Machine-learning estimates, not calculations

WSe2 (P6_3/mmc), B_i migration, bulk 2H, 1+ charge state
functional: surrogate DFT-HSE06
migration barrier: 1.18 eV

wurtzite AlN, nearest-neighbor K_i–H_i pair
functional: ML-estimated DFT-HSE06
binding energy of the complex (positive means attraction) for (H_i–K_i)⁺² from H_i⁺¹ + K_i⁺¹: -0.22 eV

rhombohedral AlLaO3, nearest-neighbor Ni_i–F_i pair
functional: ML-DFT-HSE06
remark: shallow levels aren't counted
charge-state transition level (0/-1) under the CBM: 1.64 eV

monoclinic Ga2O3, nearest-neighbor Cd_Ga–Be_Ga pair
functional: surrogate DFT-HSE06
binding energy of the complex (positive means attraction) for (Be_Ga–Cd_Ga)⁺¹ from Be_Ga⁰ + Cd_Ga⁺¹: 0.78 eV

monoclinic HfO2, nearest-neighbor Mn_i–Va_Hf pair
functional: ML-estimated DFT-HSE06
binding energy of the complex (positive means attraction) for (Va_Hf–Mn_i)⁺³ from Va_Hf⁰ + Mn_i⁺³: 4.37 eV

ZnGaInO4 (P2/m), nearest-neighbor S_O–Fe_Zn pair, ordered mixed crystal
functional: ML-predicted DFT-HSE06
binding energy of the complex (positive means attraction) for (Fe_Zn–S_O)⁺³ from Fe_Zn⁺¹ + S_O⁺²: -0.61 eV

zinc-blende InP (F-43m), Cl on P's site next to F on P's site
functional: ML-estimated DFT-HSE06
binding energy of the complex (positive means attraction) for neutral pair from neutral constituents: 0.73 eV

diamond cubic Si (Fd-3m), nearest-neighbor Li_i–H_i pair
functional: ML-estimated DFT-HSE06
binding energy of the complex (positive means attraction) for neutral pair from neutral constituents: 1.59 eV

alpha-Al2O3, nearest-neighbor Sc_Al–K_Al pair
functional: surrogate DFT-HSE06
binding energy of the complex (positive means attraction) for (K_Al–Sc_Al)⁺³ from K_Al⁺² + Sc_Al⁺¹: 0.17 eV

cubic diamond (C), nearest-neighbor Cl_i–As_C pair
functional: ML-predicted DFT-HSE06
binding energy of the complex (positive means attraction) for Fermi level at the valence band maximum: -1.17 eV

hexagonal GaN, nearest-neighbor Mn_i–H_i pair
functional: ML-predicted DFT-HSE06
binding energy of the complex (positive means attraction) for (H_i–Mn_i)⁺³ from H_i⁺¹ + Mn_i⁺²: -0.62 eV

bixbyite Sc2O3, nearest-neighbor Be_Sc–Al_Sc pair
functional: ML-estimated DFT-HSE06
binding energy of the complex (positive means attraction) for Fermi level in the middle of the gap: 0.24 eV